Estimates, from a fitted model

Table. ML-estimated high-frequency dielectric constant.
Cs₂FeS₂ is 4.03
LiSiNbO₅ is 3.68
BaLu₂CoO₅ is 4.28
Li₂ZnO₂ (P2₁/c) is 3.13
Gd₂CoAsClO₂ is 7.1
Sr₂Mg₂Fe₁₂S₂₂ is 9.8
Li₀.₁Cd₀.₉O (Fm3̄m) is 4.92
ZnSiSb₂ is 13.0